## BaCaPdAu (Pm)
ML-r2SCAN, quasi-harmonic to first order results
r2SCAN-calculated average linear thermal expansivity at room temperature: 16.4 ×10⁻⁶ K⁻¹

## Ir6Sn5Si2 (P-62m)
ML-DFT (r2SCAN) results
average linear thermal expansivity at room temperature: 8.6 ×10⁻⁶ K⁻¹

## Si2Pt7Pb2O18 (Cmcm)
ML-r2SCAN, quasi-harmonic to first order results
r2SCAN-calculated average linear thermal expansivity at room temperature: 5.0 ×10⁻⁶ K⁻¹

## tristrontium silicate (P4/ncc)
ML-DFT (r2SCAN) results
average linear thermal expansivity at room temperature: 11.2 ×10⁻⁶ K⁻¹